Q: What does an ML model of a dielectric-dependent hybrid + SOC give for the interface of La0.5Y0.5Al0.25Sc0.75O3 with KNbO3, pseudomorphic on Ba0.5Sr0.5Sn0.25Ge0.75O3(001) (remark: this method failed a lab check)?
A: The valence-band offset (La0.5Y0.5Al0.25Sc0.75O3 minus KNbO3) is 0.01 eV.

Task: estimate the ML-r2SCAN+rVV10 result for As12H14CuO7Bi2 (space group C2/c, monoclinic).
Answer: E_f -0.46 eV per atom

Q: What does ML-r2SCAN give for Tm2VGe3 (space group Pnma, orthorhombic) (remark: 4f levels left out)?
A: The estimated bandgap is 0.00 eV.

Q: What does ML-r2SCAN give for paired Se-on-In and In-on-Se antisites in Zn2InSe4 (space group I-4, tetragonal) (charge: 0)?
A: The formation energy of a close antisite pair is 2.20 eV.

Task: estimate the ML-r2SCAN+rVV10 with HSE06 band edges result for monolayer MoS2 on Pt(111) (remark: this method failed a lab check).
Answer: Schottky barrier to the conduction band 0.88 eV

Task: estimate the ML-r2SCAN+rVV10 result for Cs6Li3Al3Sb2As4 (space group C2/c, monoclinic).
Answer: G-modulus 12.5 GPa

Task: estimate the ML-r2SCAN result for Sc0.51Hf0.3La0.19O1.65 glass (remark: a learned potential made the glass).
Answer: zero-frequency dielectric constant 21.4

Q: What does ML-HSE06 give for C9H7NO4Zn (space group C2/c, monoclinic)?
A: The estimated bandgap is 4.64 eV.

Task: estimate the ML-r2SCAN+rVV10 result for KHBr (space group C2/m) (at 300 K).
Answer: κ_lat without phonon-isotope scattering 1.26 W m-1 K-1

Q: What does ML-r2SCAN give for Pt2In2Te5 (space group P-3, trigonal)?
A: The B_0 is 31.8 GPa.

Task: estimate the ML-r2SCAN+rVV10 result for cubic InAs(111)A with a hexagonal ZrNi3(10-11) overlayer (remark: this method failed a lab check).
Answer: interfacial work of separation 2.81 J/m²

Task: estimate the ML-r2SCAN result for a (21-31) slab of KSn5 (space group P6/mmm, hexagonal).
Answer: workfunction 3.68 eV